Machine-learning estimates, not calculations

Task: estimate the estimated HSE06 result for C at an interstitial site directly beside Cu at an interstitial site in monoclinic HfO2 (remark: shallow levels aren't counted).
Answer: E_C − ε(+5/+3) 3.09 eV